Values estimated by a neural network for real and hypothetical materials (not calculations)

formula	theory	remark	ΔV_th [V]
amorphous SiO2/HfO2 with a mixed-oxide dipole layer (75% Dy, 25% Ta)	ML-DFT (r2SCAN)	a learned potential made the glass; this method failed a lab check; the HfO2 is largely crystalline	-0.268
amorphous SiO2/HfO2 with a mixed-oxide dipole layer (75% W, 25% Sc)	ML-DFT (r2SCAN)	a learned potential made the glass; this method failed a lab check; the HfO2 is largely crystalline	-0.156
amorphous SiO2/HfO2 with a mixed-oxide dipole layer (75% Al, 25% Ti)	ML-DFT (r2SCAN)	a learned potential made the glass; this method failed a lab check; the HfO2 is largely crystalline	0.170
GaO_x-inserted amorphous SiO2/HfO2	ML-DFT (r2SCAN)	a learned potential made the glass; this method failed a lab check; the HfO2 is largely crystalline	0.134
amorphous SiO2/HfO2 with an oxide layer of 75% Ra and 25% Mg	ML-DFT (r2SCAN)	a learned potential made the glass; this method failed a lab check; the HfO2 is largely crystalline	-0.997
amorphous SiO2/HfO2 with a mixed-oxide dipole layer (75% Y, 25% Al)	ML-DFT (r2SCAN)	a learned potential made the glass; this method failed a lab check; the HfO2 is largely crystalline	-0.288
amorphous SiO2/HfO2 with an oxide layer of 50% Cs and 50% Mg	ML-DFT (r2SCAN)	a learned potential made the glass; this method failed a lab check; the HfO2 is largely crystalline	-1.381
(Al,C)O_x-inserted amorphous SiO2/HfO2 at a cation dose of 3.6×10¹⁴ cm⁻² (50% Al, 50% C)	ML-DFT (r2SCAN)	a learned potential made the glass; this method failed a lab check; the HfO2 is largely crystalline	-0.092
amorphous SiO2/HfO2 with a mixed-oxide dipole layer (75% P, 25% Sn)	ML-DFT (r2SCAN)	a learned potential made the glass; this method failed a lab check; the HfO2 is largely crystalline	-0.425
RaO_x-inserted amorphous SiO2/HfO2	ML-DFT (r2SCAN)	a learned potential made the glass; this method failed a lab check; the HfO2 is largely crystalline	-1.120
amorphous SiO2/HfO2 with an oxide layer of 50% Sn and 50% Te	ML-DFT (r2SCAN)	a learned potential made the glass; this method failed a lab check; the HfO2 is largely crystalline	-0.415
amorphous SiO2/HfO2 with an oxide layer of 75% Gd and 25% Eu	ML-DFT (r2SCAN)	a learned potential made the glass; this method failed a lab check; the HfO2 is largely crystalline	-0.451
amorphous SiO2/HfO2 with an oxide layer of 50% Ga and 50% U	ML-DFT (r2SCAN)	a learned potential made the glass; this method failed a lab check; the HfO2 is largely crystalline	-0.028
amorphous SiO2/HfO2 with an oxide layer of 75% Ce and 25% In	ML-DFT (r2SCAN)	a learned potential made the glass; this method failed a lab check; the HfO2 is largely crystalline	-0.422
(Ta,Na)O_x-inserted amorphous SiO2/HfO2 at a cation dose of 10.9×10¹⁴ cm⁻² (50% Ta, 50% Na)	ML-DFT (r2SCAN)	a learned potential made the glass; this method failed a lab check; the HfO2 is largely crystalline	-0.989
amorphous SiO2/HfO2 with a mixed-oxide dipole layer (75% Nb, 25% Eu)	ML-DFT (r2SCAN)	a learned potential made the glass; this method failed a lab check; the HfO2 is largely crystalline	-0.209